# Machine-learning estimates (not calculations)

[ML-r2SCAN+U] orthorhombic V(AsO₄)F (space group P2₁2₁2₁, No. 19), absolute temperature 300 K: lattice thermal conductivity without isotope scattering = 4.6 W m-1 K-1
[ML-r2SCAN+U] monoclinic ZrAlCrF₆ (space group C2, No. 5), absolute temperature 300 K: lattice thermal conductivity without isotope scattering = 1.91 W m-1 K-1
[ML-r²SCAN] triclinic CaMo₃Se₄ (space group P-1, No. 2), temperature: 300: average LTC at 300 K excluding isotope scattering, from r2SCAN Boltzmann transport calculations = 1.67 W m-1 K-1
[ML-r²SCAN] monoclinic BaZrGeO₅ (space group C2/c, No. 15): average LTC at 300 K excluding isotope scattering, from r2SCAN Boltzmann transport calculations = 2.96 W m-1 K-1
[ML-r²SCAN] tetragonal AgInGeS₄ (space group I-4, No. 82), absolute temperature 300 K: lattice thermal conductivity without isotope scattering = 2.06 W m-1 K-1
[ML-r²SCAN] monoclinic Cu₈Ga₇AlO₁₆ (space group C2/m, No. 12): average LTC at 300 K excluding isotope scattering, from r2SCAN Boltzmann transport calculations = 21.4 W m-1 K-1
[ML-r²SCAN] monoclinic ZrBe₈Ge₃N₈O₄ (space group Cc, No. 9): average LTC at 300 K excluding isotope scattering, from r2SCAN Boltzmann transport calculations = 26.1 W m-1 K-1
[ML-r²SCAN] MgTeO4 (space group P2/c): average LTC at 300 K excluding isotope scattering, from r2SCAN Boltzmann transport calculations = 13.1 W m-1 K-1